formula  space group  case  theory  remark  result
tetragonal SrCuTeF  P4/nmm  substitutional As impurity at the Te site (As_Te)  ML-HSE06  further charges may be stable  acceptor ionization energy (0/−) 0.45 eV
orthorhombic Mn5Co2Cu3F30  Cmm2  -  ML-r²SCAN+U  -  shear modulus 36.3 GPa
rhombohedral Mo3Te3Br  R-3  (0001) surface plane  ML-RPBE  -  RPBE adsorption energy of OH 0.56 eV
Ba13Ge4Te2O19  P-1  Ba vacancy, in the growth that favours it most  ML-r²SCAN with HSE06 band edges  further charges may be stable  defect formation energy E^f for a mid-gap Fermi level 0.01 eV